The numbers that follow are not calculations or measurements: all are machine-learned estimates of what the specified method would give. Some random noise has been added.

The estimated HSE06 value of the pair stabilization energy (energy saved by combining two neutral defects into a neutral complex) for the first-neighbour pair formed by Ba substituting for Ge and Hf at a site normally held by Ge in SiGe, ordered as zinc blende (the real alloy is random) is 1.0 eV.
The estimated r2SCAN data give the relaxed work of adhesion for the Pd(111)/ZrO2(111) (baddeleyite structure) stack with 10.1 atoms of C per square nanometre between the layers (remark: not checked against measurements) as 0.3 J/m².
At the estimated r2SCAN level, the interfacial work of separation (both surfaces relaxed, impurity retained by the one that binds it more strongly) for Ir(001) on ZrSiO4(100) (zircon structure) with 4.2 atoms of C per square nanometre between them (remark: not checked against measurements) is 0.2 J/m2.
Estimated r2SCAN | substitutional Al on the Si site located at the Si(001)/BaGe6 boundary (remark: an idealized interface) | bulk-to-interface transfer energy (dopant energy at the best interface site minus that in the semiconductor) | -1.25 eV
The estimated r2SCAN prediction for the relaxed work of separation (cost per unit area of detaching the film, with the impurity on the more favourable face) of W(110) bonded to rock salt-type HfN(110) with 10.4 atoms/nm² of P in between (remark: not checked against measurements) is 2.77 J/m2.
The estimated r2SCAN data give the interface segregation energy (lowest-energy interface site minus semiconductor bulk site) for a single P atom replacing Si at the Si(001) face beneath a layer of AuCu (relaxed from COD 9004223) (remark: an idealized interface) as -0.8 eV.
System: Ti on the Cd sublattice adjacent to one Zn atom in an interstitial position in CdTe (remark: all defects neutral); functional: estimated HSE06; pairwise binding energy: about 0.88 eV.
The entry for the Al_i defect at the interface that Si(111) forms with VGe2 (CrSi2 type) (remark: an idealized interface) records the estimated r2SCAN bulk-to-interface transfer energy (dopant energy at the best interface site minus that in the semiconductor) as -3.2 eV.
Question: For substitutional Sn on the In site and interstitial Li side by side in bixbyite In2O3 (remark: all defects neutral), what is the defect-pair binding energy in estimated HSE06? Answer: about -0.3 eV.
